Surrogate-model predictions

{"formula": "diamond cubic Si", "sg": "Fd-3m", "case": "Mn_i defect and a single N interstitial side by side", "xc": "ML-estimated HSE06", "binding energy (positive if they attract) (Mn_i(+1) + N_i(-1) → Mn_i–N_i(0)) [eV]": 2.37}
{"formula": "monoclinic HfO2", "case": "interstitial Cu next to interstitial F", "xc": "ML-HSE06", "binding energy when E_F lies at mid-gap [eV]": 0.64}
{"formula": "α-Al2O3", "case": "Ag on Al's site next to Ga on Al's site", "xc": "ML-predicted HSE06", "reaction energy gain for Ag_Al(0) + Ga_Al(0) → Ag_Al–Ga_Al(0) [eV]": 0.12}
{"formula": "α-quartz SiO2", "case": "complex of a Mg_Si substitution and substitutional Y on the Si sublattice", "xc": "ML-HSE06", "pair binding energy for a Fermi level at the valence band's top [eV]": 1.75}
{"formula": "β-Si3N4", "case": "Al replacing a Si atom next to a Mn interstitial", "xc": "estimated HSE06", "fixed-charge binding energy for Al_Si(-1) + Mn_i(+2) → Al_Si–Mn_i(+1) [eV]": 1.62}
{"formula": "HfZrO4", "sg": "Pc", "case": "Be on Zr's site next to K on Zr's site, an ordered alloy", "xc": "ML-estimated HSE06", "binding energy (positive if they attract) (Be_Zr(0) + K_Zr(-1) → Be_Zr–K_Zr(-1)) [eV]": 2.33}
{"formula": "monoclinic Ga2O3", "case": "tantalum at a gallium site next to a copper interstitial", "xc": "ML-HSE06", "binding energy in the neutral charge state [eV]": 0.55}
{"formula": "ceria (CeO2)", "sg": "Fm-3m", "case": "Ti at a site normally held by Ce with the P_Ce substitutional defect as its nearest neighbour", "xc": "surrogate HSE06", "binding energy of the complex formed via P_Ce(+2) + Ti_Ce(+2) → P_Ce–Ti_Ce(+4) [eV]": 0.41}
{"formula": "4H-SiC", "sg": "P63mc", "case": "single Sn atom replacing C and Cu at an interstitial site side by side", "xc": "ML-HSE06", "binding energy evaluated at the conduction band's bottom [eV]": 0.37}
{"formula": "hexagonal GaN", "case": "nearest-neighbor pair of an extra, interstitial Cr atom and F in place of one N atom", "xc": "estimated HSE06", "binding energy of the complex formed via F_N(+2) + Cr_i(+1) → F_N–Cr_i(+3) [eV]": -0.89}
{"formula": "wurtzite AlN", "sg": "P63mc", "case": "S-on-N substitution directly beside Cl on the N sublattice", "xc": "ML-estimated HSE06", "energy gain upon Cl_N(0) + S_N(+1) → Cl_N–S_N(+1) [eV]": 0.18}